At the ML-DFT (r2SCAN) level, AgKCO3 (space group Ibca, #73) (at a temperature of 300 K) shows a lattice contribution to thermal conductivity in the isotopically pure limit of 1.3 W m⁻¹ K⁻¹.

According to ML-r2SCAN+rVV10, CsRbNaSb2Ir (space group Pc, #7) has an isotopically pure average lattice thermal conductivity at 300 K (r2SCAN, BTE) of 0.5 W m⁻¹ K⁻¹.

According to ML-r2SCAN+rVV10, NaGe3AsTe5 (space group R3m, #160) has an isotopically pure average lattice thermal conductivity at 300 K (r2SCAN, BTE) of 0.8 W m⁻¹ K⁻¹.

At the ML-DFT (r2SCAN) level, K3DyV2O8 (space group P-3m1) (at 300 K) shows a lattice contribution to thermal conductivity in the isotopically pure limit of 1.0 W m⁻¹ K⁻¹.

According to ML-r2SCAN+rVV10, Sn9Ba3S2O12 (space group Pm, #6) has an isotopically pure average lattice thermal conductivity at 300 K (r2SCAN, BTE) of 1.5 W m⁻¹ K⁻¹.

At the ML-r2SCAN+rVV10 level, Sr4SnAs4 (strontium tin arsenide) (space group P-43n, #218) (at a temperature of 300 K) shows a lattice contribution to thermal conductivity in the isotopically pure limit of 1.7 W m⁻¹ K⁻¹.

At the ML-DFT (r2SCAN) level, PbAcBi3Si3O13 (space group P63) (temperature: 300) shows an isotopically pure average lattice thermal conductivity at 300 K (r2SCAN, BTE) of 0.9 W m⁻¹ K⁻¹.

At the ML-DFT (r2SCAN) level, C7H7IO3 (space group P2_1/c, #14) (at a temperature of 300 K) shows a lattice contribution to thermal conductivity in the isotopically pure limit of 1.3 W m⁻¹ K⁻¹.

At the ML-DFT (r2SCAN) level, PdRe2O8 (space group C2221) shows an isotopically pure average lattice thermal conductivity at 300 K (r2SCAN, BTE) of 1.5 W m⁻¹ K⁻¹.

According to ML-DFT (r2SCAN), ZnGa2Se4 (zinc gallium selenide) (space group I-4, #82) has an isotopically pure average lattice thermal conductivity at 300 K (r2SCAN, BTE) of 9 W m⁻¹ K⁻¹.

At the ML-r2SCAN+rVV10 level, Al4Si3GeS12 (space group C2, #5) (at a temperature of 300 K) shows a lattice contribution to thermal conductivity in the isotopically pure limit of 3.2 W m⁻¹ K⁻¹.

According to ML-DFT (r2SCAN), CaCdTe2 (space group I-42d) (temperature: 300) has an isotopically pure average lattice thermal conductivity at 300 K (r2SCAN, BTE) of 1.1 W m⁻¹ K⁻¹.